# Neural-network predictions (not calculations)

ML-r2SCAN on a learned potential's paths gives antimony vacancy hopping in Mg14CoSb (P-6m2, hexagonal) (path: the easiest) a migration energy barrier of 1.39 eV.
ML-r2SCAN on a learned potential's paths predicts that Sr migration by the vacancy mechanism in SrSmGaO4 (Pna21) (charge: 2, path: the easiest) has a migration energy barrier of 1.78 eV.
ML-r2SCAN+rVV10 on a learned potential's paths gives interstitial scandium diffusion in Sc6GeAs3P2 (C2/m, monoclinic) (ion charge: 2, path: the easiest) a migration energy barrier of 1.13 eV.
ML-r2SCAN+rVV10 on a learned potential's paths predicts that interstitial sulfur diffusion in BiBS3 (P2/m, monoclinic) (path: the easiest) has a migration energy barrier of 0.47 eV.